Sn16PoS31 (R3m) by ML-DFT-r2SCAN => static ε_r 14
Ca3Pd4Ge13 (Pm-3n), (1 0 0)-oriented surface by ML-DFT-r2SCAN => E_surf 0.7 J m⁻²